A fitted model's guesses for materials that may not exist.

Within ML-r2SCAN shifted to the HSE06 gap, monoclinic AuFeHf2F6 (P2/c) is found to have an absorption threshold for vertical transitions at α = 1 μm⁻¹ of 1.43 eV.

Within ML-r2SCAN with HSE06 band edges, AuIn2 on H-terminated diamond(110) (remark: this method failed a lab check) is found to have a p-type SBH of 0.45 eV.

rhombohedral TiSc3Na3Se8 (R-3m) was studied in ML-r2SCAN shifted to the HSE06 gap, where its long-wavelength refractive index equals 2.69.

Within ML-r2SCAN, Cs2ReF6 (P-3m1) is found to have an estimated SOC-corrected band gap of 2.42 eV.

tetragonal Pt5La4Ca (P4/mmm) was studied in ML-r2SCAN, where its longitudinal speed of sound equals 3.33 km s⁻¹.

Within ML-r2SCAN+U, triclinic CaTa4O20P4 (P-1) is found to have a Poisson's ratio (μ) of 0.250.

orthorhombic Re2Ca (Imma) was studied in ML-r2SCAN, where its real part of the dielectric function at 633 nm equals 1.8.

tetragonal Co3Sr6Br2Cl4O6 (P4/mnc) was studied in ML-r2SCAN+U, where its F_vib(200 K) equals 18.3 meV per atom.

monoclinic Zn5MgHfPN7 (C2/m) was studied in ML-r2SCAN+rVV10, where its DOS-weighted average phonon frequency ωav equals 387 cm⁻¹.

Within ML-r2SCAN+rVV10, HfZrSe6 (Pm) (at 300 K) is found to have a lattice heat diffusivity of 2.62 mm²/s.

Within ML-r2SCAN+rVV10, amorphous silicon-arsenic-tellurium-sulfur (37 at.% Si, 36 at.% As, 7 at.% Te and 20 at.% S) (remark: a learned potential made the glass) is found to have an average coordination number of 3.1.

Within ML-r2SCAN, orthorhombic AuRhAl6LaBa (Immm) is found to have a R at λ = 450 nm of 53.4 %.